Estimates, from a fitted model

Columns: ML-estimated forbidden gap [eV]; ML-estimated Debye temperature [kelvins]
ZnAsS0.6Se2.4 = 1.85 200
AlVTe2O7.84S0.16 = 2.84 380
orthorhombic Ti2Pb4Se6O21 [Fdd2] = 3.74 270
SrAgBrCl2 = 4.02 180
EuScCuS2.4O0.6 = 1.68 310
Li2Zn0.02Hg0.98SnSe4 = 1.49 190
PtS3F11 = 3.36 180
TlScTe2O6 = 3.56 250
cubic InSb0.98N0.02 [F-43m] = 0.12 200
Pr(BS2)3 = 2.72 330
MnSr1.83Zn0.17N2 = 1.02 330
Al1.6Ga0.4O3 = 7.46 840
KNdO2 = 5.07 370
Cs9Mg6Si0.4C7.6O24F5 = 6.63 300
AlC3H9 = 6.44 330
orthorhombic PrS1.25Se0.75 [Pnma] = 1.59 280
RbTiBr3 = 1.86 150
La2Co0.85Mn0.15TiO6 = 1.47 460
Cd7CeKP6 = 0.98 250
BaCs2Se4Zr = 2.79 130
Ba2LuTaO6 = 4.54 420
YBa2GaS5 = 3.12 270
Rb2TbS3 = 2.96 220
InBi4O7 = 2.73 250